Estimates for ideal, clean interfaces

1. NbPd3(101)/DyH2(111) junction: estimated r2SCAN+rVV10 interfacial work of separation 2.76 J m⁻²
2. Pm-3m YAg(110) on I4/m Nb4N5(100): estimated r2SCAN+rVV10 interfacial work of separation 2.71 J m⁻²
3. CoB(210)/AlAs(110) junction: estimated r2SCAN+rVV10 (remark: this method failed a lab check: work of separation) interfacial work of separation 1.84 J m⁻²
4. Fm-3m ScSb(100) on F-43m InAs(110): estimated r2SCAN+rVV10 (remark: this method failed a lab check: work of separation) interfacial work of separation 0.82 J m⁻²